{"formula": "ZrO2(210) (polar orthorhombic hafnia type) with a CuAu(101) overlayer", "xc": "ML-r2SCAN+rVV10 with HSE06 band edges", "n-type barrier height [eV]": 2.4}
{"formula": "amorphous SiO2/HfO2 gate stack with 75% Ba–25% Sn oxide dipole layer", "xc": "ML-r2SCAN", "remark": "a learned potential made the glass; this method failed a lab check; the HfO2 is largely crystalline", "ΔVth [V]": -1.10}
{"formula": "Sc5Al6Ge5N4", "sg": "Pmm2", "xc": "ML-r2SCAN", "direction-averaged coefficient of linear thermal expansion (CLTE) at 300 K [ppm/K]": 10}
{"formula": "LaMn3NbO10", "sg": "Fmmm", "xc": "ML-r2SCAN+U", "hole eff. mass [mₑ]": 1.9}
{"formula": "Li5GaS4", "sg": "P-42m", "xc": "ML-r2SCAN", "bulk modulus B0 [GPa]": 44}
{"formula": "Ti3Pd5 on top of 4H-SiC(0001)", "xc": "ML-r2SCAN with HSE06 band edges", "remark": "this method failed a lab check", "n-type barrier height [eV]": 1.4}
{"formula": "La5Pt19Sb12", "sg": "P6_3mc", "xc": "ML-r2SCAN", "shear modulus μ [GPa]": 32}
{"formula": "glassy Ca0.71P0.17In0.06Mg0.06O1.285", "xc": "ML-r2SCAN+rVV10", "remark": "a learned potential made the glass", "ΔEf [eV/atom]": -3.0}
{"formula": "YAlAg", "sg": "P4/nmm", "xc": "ML-r2SCAN", "formation energy [eV/atom]": -0.4}
{"formula": "CaAg2O2(100) surface", "sg": "I4_1/amd", "xc": "ML-r2SCAN+rVV10", "IP [eV]": 4.5}
{"formula": "Si0.5Ge0.5/Si0.4375Ge0.5625 on Si0.5Ge0.5(001)", "xc": "ML-HSE06+SOC", "remark": "this method failed a lab check", "valence band offset Ev(Si0.5Ge0.5) − Ev(Si0.4375Ge0.5625) [eV]": -0.1}
{"formula": "La6Te3P8Ru6S4", "sg": "P21", "xc": "ML-r2SCAN+rVV10", "formation energy [eV/atom]": -1.3}